SnMgIn₂Se₂Te₂ (C2) by ML-r²SCAN → static dielectric constant 22.4
Hf₇Pb₂O₁₆ (R3̄) by ML-r²SCAN (remark: without LO-TO splitting) → highest Γ-point phonon frequency 796 cm^-1
In₀.₆₂₅Al₀.₂₅Ga₀.₁₂₅As/InGaP (31.25% In) on GaAs(001) by ML-HSE06+SOC (remark: this method failed a lab check) → valence band offset of the first layer with respect to the second layer 0.49 eV
crystalline TaYN₂ electrode on amorphous ZrO₂, interfacial oxygen 4.5 nm⁻² by ML-r²SCAN (remark: a learned potential made the glass) → unrelaxed W_sep 4.78 J/m²
AlMoTe(170) surface (Cmcm) by ML-RPBE → RPBE adsorption energy of O 0.11 eV
AuCu₃Ga₉Tb₃Ca₂ (P4̄m2) by ML-r²SCAN (remark: 4f levels left out) → predicted Eg 0.00 eV
crystalline Ir₃Ni electrode on amorphous SiO₂ by ML-r²SCAN (remark: a learned potential made the glass) → unrelaxed W_sep 0.54 J/m²
P-3m1 CaZn2As2(0001) on Fm-3m SnTe(100) by ML-r2SCAN+rVV10 with HSE06 band edges → valence band offset of the film with respect to the substrate -0.20 eV